Calculated results with some random noise added

monoclinic HfO2 (P21/c), N on O's site next to a vacancy of O
functional: approximate HSE06
E(+/3+) - E<sub>VBM</sub>: 1.19 eV

GaN, V<sub>Ga</sub>-H<sub>i</sub> complex
functional: approximate HSE06
E(2-/-) - E<sub>VBM</sub>: 2.15 eV